Surrogate-model predictions

[ML-estimated HSE06] diamond-cubic Ge, Zn_Ge-Zn_Ge associate: binding energy (positive if they attract) (Zn_Ge(-2) + Zn_Ge(-2) + 3 h⁺ → Zn_Ge–Zn_Ge(-1)) = -0.11 eV
[ML-HSE06] wurtzite BeO in P63mc, Te on O's site next to interstitial Ni: binding energy (positive if they attract) (Te_O(0) + Ni_i(+1) → Te_O–Ni_i(+1)) = 0.84 eV
[ML-HSE06] cubic diamond (C), H_i-F_i associate: binding energy (positive if they attract) (F_i(-1) + H_i(+1) → F_i–H_i(0)) = 2.63 eV
[ML-estimated HSE06] wurtzite GaN, Zn_Ga-Na_Ga associate: binding energy (positive if they attract) (between neutral defects) = 0.85 eV
[surrogate HSE06] HfZrO4 in Pc, Y on Hf's site next to interstitial Na, an ordered alloy: binding energy (positive if they attract) (Y_Hf(-1) + Na_i(+1) → Y_Hf–Na_i(0)) = 0.22 eV
[surrogate HSE06] hafnon (HfSiO4), V_Si-Ta_Si associate: binding energy (positive if they attract) (Ta_Si(-1) + v_Si(-4) → Ta_Si–v_Si(-5)) = -0.51 eV
[ML-estimated HSE06] beta-Ga2O3 in C2/m, Sn_Ga-Ga_O associate: binding energy (positive if they attract) (Ga_O(-1) + Sn_Ga(+1) → Ga_O–Sn_Ga(0)) = 0.91 eV
[ML-predicted HSE06] anatase (TiO2), Te_O-Cl_O associate: binding energy (positive if they attract) (Cl_O(+1) + Te_O(+4) → Cl_O–Te_O(+5)) = 0.02 eV
[ML-estimated HSE06] α-quartz GeO2, Sb_Ge-Ga_Ge associate: binding energy (positive if they attract) (Ga_Ge(0) + Sb_Ge(+1) → Ga_Ge–Sb_Ge(+1)) = 0.25 eV
[ML-HSE06] monoclinic ZrO2 in P21/c, Zr_i-Mg_Zr associate: binding energy (positive if they attract) (Mg_Zr(-2) + Zr_i(+3) → Mg_Zr–Zr_i(+1)) = 2.21 eV
[ML-estimated HSE06] β-Si3N4 in P63/m, O_N-Al_Si associate: binding energy (positive if they attract) (Al_Si(-1) + O_N(+1) → Al_Si–O_N(0)) = 1.3 eV
[estimated HSE06] 2H-WSe2 in P63/mmc, In on W's site next to In on W's site: binding energy (positive if they attract) (Fermi level at mid-gap) = -0.51 eV
[surrogate HSE06] wurtzite ZnO in P63mc, Sn on Zn's site next to Ta on Zn's site: binding energy (positive if they attract) (Sn_Zn(+2) + Ta_Zn(+1) → Sn_Zn–Ta_Zn(+3)) = -0.6 eV
[ML-estimated HSE06] alpha-Al2O3 in R-3c, Fe on Al's site next to a vacancy of Al: binding energy (positive if they attract) (Fe_Al(+1) + v_Al(+1) → Fe_Al–v_Al(+2)) = 0.4 eV
[ML-HSE06] sphalerite ZnTe, Te_Zn-N_Te associate: binding energy (positive if they attract) (between neutral defects) = 1.3 eV
[estimated HSE06] periclase (MgO), Mn_i-Al_Mg associate: binding energy (positive if they attract) (Al_Mg(+1) + Mn_i(0) → Al_Mg–Mn_i(+1)) = 0.3 eV
[ML-predicted HSE06] wurtzite AlN in P63mc, Te_N-Fe_Al associate: binding energy (positive if they attract) (Fe_Al(-1) + Te_N(0) → Fe_Al–Te_N(-1)) = 1.27 eV
[ML-HSE06] zinc-blende SiGe in F-43m, V_Si-Nb_Si associate, an ordered alloy: binding energy (positive if they attract) (between neutral defects) = 0.78 eV
[ML-predicted HSE06] 4H-SiC, Nb_Si-N_Si associate: binding energy (positive if they attract) (Fermi level at the valence band's top) = -0.03 eV
[ML-estimated HSE06] monoclinic HfO2 in P21/c, Cu on Hf's site next to interstitial Ni: binding energy (positive if they attract) (Cu_Hf(-1) + Ni_i(+2) → Cu_Hf–Ni_i(+1)) = 2.07 eV
[ML-HSE06] zinc-blende InP in F-43m, Na_In-Mg_In associate: binding energy (positive if they attract) (Fermi level at mid-gap) = -0.44 eV
[ML-estimated HSE06] ZnGaInO4 in P2/m, Sr_In-N_O associate, an ordered alloy: binding energy (positive if they attract) (Fermi level at the conduction band's bottom) = -0.81 eV
[estimated HSE06] zinc-blende ZnS in F-43m, Cl on S's site next to Sn on Zn's site: binding energy (positive if they attract) (Cl_S(+1) + Sn_Zn(0) → Cl_S–Sn_Zn(+1)) = 0.57 eV
[estimated HSE06] cubic BAs, V_B-Ga_As associate: binding energy (positive if they attract) (Fermi level at the valence band's top) = 2.01 eV